Neural-network predictions (not first-principles results)

Compound & Symmetry & Method & Cohesive energy (E$_{coh}$) [eV per atom] \\
\hline
ScPtAs & F-43m & ML-r²SCAN & 5.39 \\
Ti7 Zn1 & Fm$\bar{3}$m & ML-r²SCAN & 4.26 \\
Ho1 Na1 O12 P4 & Pmmn & ML-r²SCAN & 5.61 \\
Al1 B18 W5 & P3m1 & ML-r²SCAN & 6.69 \\
Cu2 O1 Se1 & Pca2$_{1}$ & ML-r²SCAN & 3.67 \\
Ga2 Se6 Tl2 & P2$_{1}$/c & ML-r²SCAN+rVV10 & 3.21 \\
Hf3 In2 Nb3 & R3m & ML-r²SCAN & 5.50 \\
Ga1 Ir1 Mn1 V1 & I$\bar{4}$m2 & ML-r²SCAN & 4.89 \\
Y3TiPd5 & P63/mcm & ML-r²SCAN & 5.03 \\
Be1 F4 Ge1 H4 N2 & P$\bar{3}$m1 & ML-r²SCAN+rVV10 & 4.18 \\
Ba7 Bi8 O24 & R32 & ML-r²SCAN+rVV10 & 4.62 \\
YNiTc4 & P-1 & ML-r²SCAN & 5.78 \\
C8 Ge1 Si7 & P$\bar{3}$m1 & ML-r²SCAN+rVV10 & 6.45 \\
O13 Ta2 Te4 & P$\bar{1}$ & ML-r²SCAN & 5.09 \\
Ba1 Ca1 S4 Th1 & P2/m & ML-r²SCAN+rVV10 & 5.65 \\
Fe2 La7 Pd17 Sr5 Y1 & I4/mmm & ML-r²SCAN & 4.45 \\
germylrubidium & R3m & ML-r²SCAN+rVV10 & 2.54 \\
Ca4 Hf1 N8 Ta3 & R$\bar{3}$m & ML-r²SCAN & 6.31 \\
Rh3Mo5 & Im-3m & ML-r²SCAN & 5.62 \\
Ge2 Hf3 La8 Se8 & Pbcn & ML-r²SCAN & 5.53 \\
B2 Bi1 Co5 Ti2 & P4/mbm & ML-r²SCAN & 5.05 \\
Cs1 S30 Zr28 & P$\bar{6}$ & ML-r²SCAN & 5.98 \\
Sr4CuO & P21/m & ML-r²SCAN & 3.17 \\
Pd9Ga2Sb & P4/mmm & ML-r²SCAN & 4.21 \\
Cr1 Ga1 Se2 & R$\bar{3}$m & ML-r²SCAN & 3.41 \\
Lu1 Mg2 Rh2 Sn4 & Cm & ML-r²SCAN & 3.99 \\
La10Ge3P3 & P-62m & ML-r²SCAN & 4.84 \\
Ca1 N3 Ti1 Zr1 & P3m1 & ML-r²SCAN+rVV10 & 6.41 \\
F9 Ra1 Zn3 & P2$_{1}$/m & ML-r²SCAN & 3.78 \\
Mn3 Nb1 Ta2 & R$\bar{3}$m & ML-r²SCAN & 5.40 \\
Ga5 Ir5 La1 Ni5 & Immm & ML-r²SCAN & 5.28 \\
ZnNiIn5 & P4/mmm & ML-r²SCAN & 2.57 \\